Estimates, from a fitted model

# ML-estimated band-gap energy [electronvolts]; ML-estimated thermal conductivity k [W m⁻¹ K⁻¹]; ML-estimated Debye temperature [K]; ML-estimated modulus of rigidity [GPa]
Rh₀.₁Os₀.₉S₁.₉₆ (rhodium osmium sulfide), 1.73 13 410 110
Ge0.9Si0.1Se, 1.28 1.2 210 17
KAlCl₁.₆Br₂.₄, 5.97 0.58 150 5.2
Pr₀.₇₅Nd₀.₂₅Mo₆O₁₂ (praseodymium neodymium molybdenum oxide), 0.69 4.2 470 70
orthorhombic Rb₂Mn₀.₉₄Ni₀.₀₆Se₂ (rubidium manganese nickel selenide) (Ibam), 2.45 1.0 160 9
Pb₂VIO₇, 2.93 0.8 220 21
Cs₆CoSb₂ (cesium cobalt antimonide), 1.00 0.52 93 4.8
FeP3Br9N3, 2.40 1.4 150 6.9
monoclinic Ba₂LaTaO₆ (barium lanthanum tantalum oxide) (C2/m), 4.49 1.7 320 46
Sb₀.₈₅Y₀.₁₅SBr, 2.09 0.74 170 12
Si₀.₉₉Ge₀.₀₁Os, 0.50 9 360 100
Ca₀.₂₅₅Ba₀.₃Sr₀.₀₄₅MoPb₀.₄O₄, 3.49 1.7 290 29
Ag₂ZnGeS₄, 2.54 0.74 250 20
Nd₀.₁Dy₀.₉FeO₃ (neodymium dysprosium iron oxide), 2.06 4.1 490 80
Ta₂Ni₃O₈ (tantalum nickel oxide), 3.32 4.2 480 80
CdLi₂SiSe₄, 2.82 1.7 230 16